Neural-network predictions for possibly hypothetical materials (not calculations)

ML-r2SCAN with HSE06's shift run on amorphous Ta-Hf-O (cation ratio Ta:Hf = 92:8) (remark: a learned potential made the glass; this method failed a lab check) finished: estimated Tauc gap = 4.68 eV